Crystal	Space group	System	Functional	Remark	Result
ordered Ga0.875Al0.125P	F-43m	Si on the Al site	ML-r²SCAN with HSE06 band edges	further charges may be stable	transition level above valence band (+1/0) 2.21 eV
NaSbSe2	R-3m	Na vacancy, in the growth that favours it most	ML-r²SCAN+rVV10 with HSE06 band edges	further charges may be stable	formation energy with Fermi level in mid gap -0.13 eV